At the ML-r²SCAN level, LaNbN(0 0 1) [P4/nmm, No. 129] shows a work function Φ of 2.38 eV.